Values estimated by a neural network for possibly hypothetical materials:

Compound & Space group & System & Functional & Antisite pair formation energy (nearby sites) [eV] \\
\hline
Y$_2$SiTe & I4$_1$/amd & Te–Y antisite pair, charge: 0 & ML-DFT-r2SCAN & 6.86 \\
TiPtO$_4$ & Cmmm & Pt–Ti antisite pair, charge: 0 & ML-DFT-r2SCAN & 0.02 \\
iron monophosphide & Pnma & Fe–P antisite pair, charge: 0 & ML-DFT-r2SCAN & 4.68 \\
Y$_2$W$_2$O$_9$ & Pbcn & Y–W antisite pair, charge: 0 & ML-DFT-r2SCAN & 3.70 \\
K$_8$SnSb$_4$ & Fd$\bar{3}$m & K–Sn antisite pair, charge: 0 & ML-r2SCAN+rVV10 & 2.05 \\
Ta$_{14}$S$_5$ & Pnma & Ta–S antisite pair, charge: 0 & ML-DFT-r2SCAN & 2.19 \\
LaScV & I4/mmm & La and Sc on each other's sites, charge: 0 & ML-DFT-r2SCAN & 0.70 \\
Cr$_4$Al$_{11}$ & P$\bar{1}$ & Al–Cr antisite pair, charge: 0 & ML-DFT-r2SCAN & 0.95 \\
AgHg$_2$AlTe$_4$ & I$\bar{4}$2m & Ag–Hg antisite pair, charge: 0 & ML-r2SCAN+rVV10 & 0.17 \\
NiPt3Al6 & P-3m1 & Pt and Ni on each other's sites, charge: 0 & ML-DFT-r2SCAN & 0.21 \\
Rh$_4$CuZn$_3$ & I4/mmm & Rh–Cu antisite pair, charge: 0 & ML-DFT-r2SCAN & 0.05 \\
Ag$_2$Ni(NO$_3$)$_4$ & P$\bar{1}$ & Ag–Ni antisite pair, charge: 0 & ML-DFT-r2SCAN & 1.10 \\
Nb$_5$B$_3$ & Amm2 & Nb–B antisite pair, charge: 0 & ML-DFT-r2SCAN & 5.29 \\
Co$_2$CdGeSe$_4$ & I$\bar{4}$2m & Cd–Co antisite pair, charge: 0 & ML-DFT-r2SCAN & 0.19 \\
Co$_3$Pd & P4/nmm & Pd–Co antisite pair, charge: 0 & ML-DFT-r2SCAN & 0.25 \\
Gd$_4$MgRh & F$\bar{4}$3m & Rh–Gd antisite pair, charge: 0 & ML-DFT-r2SCAN & 2.62 \\
Mn3Zn & Fm-3m & Zn and Mn on each other's sites, charge: 0 & ML-DFT-r2SCAN & -0.06 \\
Sr$_4$PdTl$_3$ & P4/mmm & Pd–Tl antisite pair, charge: 0 & ML-DFT-r2SCAN & 0.45 \\
Ho$_3$InS$_6$ & Pnnm & Ho–In antisite pair, charge: 0 & ML-DFT-r2SCAN & 0.87 \\
SrZr$_2$ & Fd$\bar{3}$m & Zr–Sr antisite pair, charge: 0 & ML-DFT-r2SCAN & 1.17 \\
CoFeF$_4$ & C2/c & Fe–Co antisite pair, charge: 0 & ML-r2SCAN+U & 0.32 \\
FeAs$_4$ & Cc & Fe–As antisite pair, charge: 0 & ML-DFT-r2SCAN & 3.47 \\
ferric arsenate & Pmn2$_1$ & Fe–As antisite pair, charge: 0 & ML-DFT-r2SCAN & 2.06 \\
Hf$_2$FeCo$_2$ & Immm & Hf–Co antisite pair, charge: 0 & ML-DFT-r2SCAN & 1.94 \\